Rough figures, taken from calculations and perturbed at random

Within approximate HSE06, Lu on Hf's site in HfO2 (space group Pca21) is found to have a ε(0/-1) − E_V of 0.54 eV. Within approximate HSE06, an extra O atom between lattice sites next to Zn at a site normally held by Si in diamond cubic Si (space group Fd-3m) is found to have a 0/-1 level relative to the VBM of 0.8 eV. C on O's site next to Mg on Hf's site in HfZrO4 (space group Pc) (an ordered alloy) was studied in approximate HSE06, where its energy of the -1/-2 transition above the valence band top equals 3.65 eV. Within approximate HSE06, Ti substituting for Mg beside substitutional N on the O sublattice in MgO (space group Fm-3m) is found to have a transition level for +2/+1 relative to the VBM of -0.14 eV.